Machine-learning estimates for known or invented materials (not simulated directly):

[ML-r2SCAN with HSE06 band edges] MgAg–Si(001) interface, with segregated Te (remark: this method failed a lab check): n-type SBH = 0.34 eV
[ML-r2SCAN with HSE06 band edges] NbCrN–Ge(110) interface (remark: this method failed a lab check): n-type SBH = 0.54 eV